# Predictions of a model fitted to DFT

a film of La(111) on TaSi2(10−11) (C40 structure) was studied in ML-r2SCAN+rVV10 (remark: this method failed a lab check), where its work of separation equals 2.99 J/m².